Task: estimate the ML-r2SCAN result for the Si_Zn–Zn_Si double antisite in Ho<sub>2</sub>Zn<sub>6</sub>Si<sub>3</sub> (space group No. 189) (charge: 0).
Answer: energy to exchange two nearby atoms 0.76 eV